Machine-learning estimates, not calculations

ML-estimated r²SCAN+rVV10 predicts that Au(111)/Hf3Ge2(100) has a work of separation of 3.37 J/m².

ML-estimated r²SCAN+rVV10 predicts that Cu3NbSe4(110)/ZnGa2O4(110) has a work of separation of 1.15 J/m².

ML-estimated r²SCAN+rVV10 predicts that YPo(100)/ScNi2(100) has a work of separation of 1.81 J/m².

ML-estimated r²SCAN+rVV10 gives CaZrO3(001)/ZrGeO4(001) a work of separation of 1.67 J/m².

ML-estimated r²SCAN+rVV10 gives P63/mmc Pt2B(0001) on Pbcm CaNb2O4(010) (remark: this method failed a lab check: work of separation) a work of separation of 1.77 J/m².

ML-estimated r²SCAN+rVV10 gives LaMg3(111)/ScPt(110) a work of separation of 2.1 J/m².

ML-estimated r²SCAN+rVV10 predicts that Cmcm TlI(001) on R-3m RbLuSe2(10-14) has a work of separation of 0.46 J/m².

ML-estimated r²SCAN+rVV10 predicts that TiRu(100)/Ni3Sn4(001) has a work of separation of 3.34 J/m².